Calculated results with some random noise added

{"formula": "monoclinic hafnium oxide", "sg": "P21/c", "case": "lanthanum-lutetium pair (La_Hf–Lu_Hf)", "xc": "approximate HSE06", "remark": "the host may rearrange around La_Hf–Lu_Hf(+2); the host may rearrange around La_Hf(+2)", "binding energy (positive if they attract) (Fermi level at the host's own trapped hole's level) [eV]": 0.91}